Machine-learning estimates, not calculations

WSi₂(001)/Ag(111) interface by estimated r2SCAN+rVV10 -> work of separation 2.25 J/m²
MoC(10−11)/Ba(110) interface by estimated r2SCAN+rVV10 (remark: this method has passed no lab check, and failed one on pairs that react) -> work of separation 1.75 J/m²
Re(0001) on MoSi-ended Mo3Si(001) (A15 structure) by estimated r2SCAN+rVV10 (remark: this method has passed no lab check, and failed one on pairs that react) -> work of separation 4.91 J/m²
NbRu(101)/CoGa₃(001) interface by estimated r2SCAN+rVV10 -> work of separation 3.65 J/m²
P42/mnm IrO2(110) on P-62m Pt2Ge(10-10) by estimated r2SCAN+rVV10 -> work of separation 2.18 J/m²
BaSiN₂(010)/SrO(100) interface by estimated r2SCAN+rVV10 -> work of separation 0.49 J/m²
Zr₂InN(0001)/Cr₂AlC(0001) interface by estimated r2SCAN+rVV10 -> work of separation 4.85 J/m²
AlN(10−10)/Os(0001) interface by estimated r2SCAN+rVV10 (remark: this method failed its lab check) -> work of separation 2.95 J/m²
SrH₂(100)/RbDyO₂(10-14) interface by estimated r2SCAN+rVV10 -> work of separation 0.82 J/m²
PtSe₂(0001)/BaAg₅(11-21) interface by estimated r2SCAN+rVV10 -> work of separation 0.94 J/m²
Cmcm HfSi2(010) on P63/mmc C(0001) by estimated r2SCAN+rVV10 -> work of separation 0.63 J/m²
NbC(100)/InSb(110) interface by estimated r2SCAN+rVV10 (remark: this method failed a lab check: work of separation) -> work of separation 0.75 J/m²
Ag₂F(01-11)/Ag(100) interface by estimated r2SCAN+rVV10 -> work of separation 1.73 J/m²
Mg(0001)/Pd₇Se₄(110) interface by estimated r2SCAN+rVV10 -> work of separation 2.53 J/m²
P6222 NbSi2(0001) on Fm-3m Rb2Se(111) by estimated r2SCAN+rVV10 (remark: this method failed a lab check: work of separation) -> work of separation 0.45 J/m²
Pm-3m NdCd(110) on Pm-3m VRh3(100) by estimated r2SCAN+rVV10 -> work of separation 3.61 J/m²
Fd-3m LuRh2(100) on Pnma Co2Si(001) by estimated r2SCAN+rVV10 -> work of separation 3.84 J/m²
Pnma ZrPtGe(101) on P6/mmm VB2(10-11) by estimated r2SCAN+rVV10 -> work of separation 2.83 J/m²
Pd₇Se₂(001)/tetragonal MoO₂(001) interface by estimated r2SCAN+rVV10 -> work of separation 1.53 J/m²
IrSi(010)/YMg(111) interface by estimated r2SCAN+rVV10 -> work of separation 3.31 J/m²
Pd(111)/BaSiO₃(001) interface by estimated r2SCAN+rVV10 (remark: this method failed a lab check: work of separation) -> work of separation 0.92 J/m²
Hf(10-10)/SnF₃(100) interface by estimated r2SCAN+rVV10 (remark: this method failed a lab check: work of separation) -> work of separation 3.22 J/m²
Cmcm CaTi2O4(001) on R-3 CaPdF6(01-12) by estimated r2SCAN+rVV10 (remark: this method failed a lab check: work of separation) -> work of separation 5.12 J/m²
Re(0001)/TlCl(100) interface by estimated r2SCAN+rVV10 (remark: this method failed a lab check: work of separation) -> work of separation 0.54 J/m²